Estimates, from a fitted model

# ML-estimated Debye temperature [kelvins]; ML-estimated highest phonon frequency [cm-1]; ML-estimated enthalpy of formation from the elements [eV atom⁻¹]; ML-estimated volume modulus [GPa]
CaRu2 287, 288, -0.05, 146
Ag2S4SnSr 196, 352, -0.86, 40.4
samarium aluminum oxide (SmAl2O2) 446, 543, -2.38, 110
YbIn4Pd2 intermetallic 224, 205, -0.62, 90
LaCo0.1Rh0.9Sb 239, 204, -1.03, 95
LuCu0.2Pd1.8Sn intermetallic 248, 199, -0.89, 120
lanthanum cobalt tungsten oxide (LaCoW2O7) 340, 831, -2.44, 130
strontium aluminum oxide (Sr2Al2O7) 543, 812, -2.83, 122
Zr2Pd2GaBi intermetallic [I-42d, tetragonal] 293, 223, -0.76, 119
iron vanadium silicide (Fe2V3.01Si0.99) [P6_3/mmc, hexagonal] 544, 415, -0.41, 202
barium iridium silicide (BaIr2Si2) 282, 418, -0.85, 80
La0.99Ce0.01CuGa3 intermetallic 327, 237, -0.55, 83
tantalum copper oxide (Ta4Cu3O16) 401, 897, -2.19, 127
Hf0.02Ti0.98NiSn intermetallic 419, 259, -0.59, 126
V6Sn6Au intermetallic 347, 293, -0.13, 112
lutetium(III) selenide 216, 199, -2.02, 55
In(FeSn)6 [P6/mmm] 326, 265, -0.04, 102
potassium lithium bromide (K0.2Li0.8Br) 219, 222, -1.87, 21.0
Sn0.34Zr0.66As1.58Se0.39 299, 245, -0.78, 90
Fe4As12Pt 427, 341, -0.30, 141
Nb1.54Ti1.46 intermetallic 228, 247, -0.04, 131
B7Sb2C2F9 [Pna21] 236, 1694, -1.78, 14.6
SbGaRe [P-62m] 301, 262, -0.08, 135
ErGaRh2 intermetallic 316, 224, -0.91, 164